Machine-learning estimates, not calculations

- Pmmn CuTe(001) on Pnma PdGe(111): ML-predicted r²SCAN+rVV10 work of separation 0.94 J/m²
- cubic ErAs(100) with a tetragonal Ir3Si(001) overlayer: ML-predicted r²SCAN+rVV10 work of separation 2.97 J/m²